Machine-learning estimates, not calculations

Pnnm PtGe2(010) on F-43m InP(110) by ML-predicted r²SCAN+rVV10 (remark: this method failed a lab check: work of separation) -> interfacial work of separation 1.1 J m⁻²
F-43m ZnTe(111)A/P-3m1 SrMg2As2(0001) junction by ML-predicted r²SCAN+rVV10 -> interfacial work of separation 0.7 J m⁻²
Fm-3m Pt(100)/F-43m InSb(110) junction by ML-predicted r²SCAN+rVV10 (remark: this method failed a lab check: work of separation) -> interfacial work of separation 3.1 J m⁻²
I-42d AgAlTe2(101) on F-43m InSb(110) by ML-predicted r²SCAN+rVV10 -> interfacial work of separation 0.5 J m⁻²
P21/c MoO2(010)/R-3m Sb2Te2Se(0001) junction by ML-predicted r²SCAN+rVV10 (remark: this method failed a lab check: work of separation) -> interfacial work of separation 0.3 J m⁻²
P4/mbm Mo3B2(201)/R-3 Ba2BiSbO6(11-20) junction by ML-predicted r²SCAN+rVV10 (remark: this method failed a lab check: work of separation) -> interfacial work of separation 2.1 J m⁻²
Fm-3m ErSb(100)/P4/mmm FePt(001) junction by ML-predicted r²SCAN+rVV10 -> interfacial work of separation 2.7 J m⁻²
P63/mmc Tm(0001)/P-62m TaN(10-11) junction by ML-predicted r²SCAN+rVV10 -> interfacial work of separation 3.8 J m⁻²
I4/mcm Mo5Ge3(110)/Fm-3m Rb2Se(111) junction by ML-predicted r²SCAN+rVV10 (remark: this method failed a lab check: work of separation) -> interfacial work of separation 0.5 J m⁻²
P3121 Se(10-10)/R-3m B(10-11) junction by ML-predicted r²SCAN+rVV10 -> interfacial work of separation 2.9 J m⁻²
Pm-3m HoMg(100)/P63mc Ru7B3(10-10) junction by ML-predicted r²SCAN+rVV10 -> interfacial work of separation 4.3 J m⁻²
P42/n Hf3Ge(110)/P-3m1 Ta2C(0001) junction by ML-predicted r²SCAN+rVV10 -> interfacial work of separation 5 J m⁻²